# Surrogate-model predictions for materials that may not exist

## amorphous (SnO₂)₀.₄₁₄(MgO)₀.₄₀₂(Ga₂O₃)₀.₁₄₈(Al₂O₃)₀.₀₃₆
ML-r2SCAN+rVV10 results
remark: a learned potential made the glass
density ρ: 5.17 g/cm3

## amorphous Ga₅In₄Te₉₁ (at.%)
ML-r2SCAN+rVV10 results
remark: a learned potential made the glass
density ρ: 5.70 g/cm3

## amorphous Ta₉As₂₀Sb₃₉S₃₂ (at.%)
ML-r2SCAN+rVV10 results
remark: a learned potential made the glass
density ρ: 5.17 g/cm3

## amorphous Fe₇₄Ta₁₁B₁₅ (at.%)
ML-DFT-r2SCAN results
remark: a learned potential made the glass
density ρ: 9.06 g/cm3